Machine-learning estimates, not calculations

surrogate hybrid DFT (HSE06) gives a beryllium dopant on a silicon site next to a lithium interstitial defect (Be_Si–Li_i) in low quartz (silicon(IV) oxide) (remark: shallow levels aren't counted) an Ec − ε(+/0) of 6.95 eV.
ML-hybrid DFT (HSE06) predicts that a chlorine dopant on an oxygen site next to a molybdenum dopant on a gallium site (Cl_O–Mo_Ga) in beta-gallium sesquioxide (remark: shallow levels aren't counted) has an Ec − ε(4+/3+) of 3.16 eV.
ML-hybrid DFT (HSE06) gives a beryllium dopant on a zirconium site next to a strontium dopant on a hafnium site (Be_Zr–Sr_Hf) in hafnium zirconate (HfZrO4) (Pc) (long-range-ordered alloy) (remark: shallow levels aren't counted) an Ec − ε(2−/4−) of 3.46 eV.
estimated hybrid DFT (HSE06) predicts that a tellurium dopant on an oxygen site next to a chlorine interstitial defect (Te_O–Cl_i) in cubic diindium trioxide (remark: shallow levels aren't counted) has an Ec − ε(7+/5+) of 2.23 eV.
ML-hybrid DFT (HSE06) gives a molybdenum dopant on a hafnium site next to an iron interstitial defect (Mo_Hf–Fe_i) in monoclinic hafnium(IV) oxide (P2_1/c) (remark: shallow levels aren't counted) an Ec − ε(3−/4−) of 0.09 eV.
surrogate hybrid DFT (HSE06) predicts that B on Si's site next to F on C's site in 4H-SiC (P63mc) (remark: shallow levels aren't counted) has an Ec − ε(+/0) of 1.24 eV.
ML-predicted hybrid DFT (HSE06) predicts that an arsenic dopant on a tin site next to a silicon dopant on a tin site (As_Sn–Si_Sn) in cassiterite (tin(IV) oxide) (remark: shallow levels aren't counted) has an Ec − ε(+/−) of 0.06 eV.
surrogate hybrid DFT (HSE06) predicts that Fe on Al's site next to a vacancy of O in α-Al2O3 (R-3c) (remark: shallow levels aren't counted) has an Ec − ε(2+/+) of 5.57 eV.
ML-estimated hybrid DFT (HSE06) predicts that an aluminum dopant on a gallium site next to a calcium dopant on a gallium site (Al_Ga–Ca_Ga) in indium gallium zinc oxide (InGaZnO4) (P2/m) (long-range-ordered alloy) (remark: shallow levels aren't counted) has an Ec − ε(+/0) of 2.79 eV.